# Output of a DFT surrogate for real and hypothetical materials

ML-r2SCAN meta-GGA run on BaS4Sc2 (space group P21/m, No. 11) finished: hole mass = 0.8 m_e
ML-r2SCAN+rVV10 run on C10H12Br4AgN2 (space group C2/c, No. 15) finished: hole mass = 5 m_e